Estimates, from a fitted model

Recall: the ML-estimated static dielectric constant of LaCeTaO6 is 20.4.
The room-temperature ML-estimated cell parameter a of YbZnAsO [R-3m] comes to 4.315 Angstrom.